Learned estimates of DFT results for possibly hypothetical materials

crystal  theory  remark  density [g/cm³]
amorphous Si84Mo16 oxynitride with 50% N  ML-r2SCAN+rVV10  a learned potential made the glass  3.26
a-Sb$_{18}$Te$_{60}$S$_{22}$ (at.%)  ML-r2SCAN+rVV10  a learned potential made the glass  5.27